In what follows, the ML-estimated smallest direct gap of (CH<sub>3</sub>NH<sub>3</sub>)<sub>3</sub>Sb<sub>2</sub>Cl<sub>9</sub> is taken as 4.07 eV.

In what follows, the ML-estimated lattice thermal conductivity κ_L of SmCu2Bi2 intermetallic is taken as 0.68 W/(m K).

In what follows, the ML-estimated band gap E_g of Si0.45Ge0.55 is taken as 1.1 eV.

In what follows, the ML-estimated temperature of fusion of R-3m La<sub>3</sub>Cs<sub>2</sub>Se<sub>2</sub> is taken as 1600 kelvin.

In what follows, the ML-estimated bulk modulus of La<sub>5</sub>H<sub>4</sub>TiO<sub>17.05</sub> is taken as 100 GPa.

In what follows, the ML-estimated enthalpy of formation of TmMn<sub>2</sub> is taken as -0.16 eV/atom.

In what follows, the ML-estimated band gap E_g of Na<sub>4</sub>Hg(SiTe<sub>3</sub>)<sub>2</sub> is taken as 1.1 eV.

In what follows, the ML-estimated lattice constant a of CsMg<sub>0.1</sub>Zn<sub>0.9</sub>Sb (P6<sub>3</sub>/mmc) is taken as 7.00 angstroms.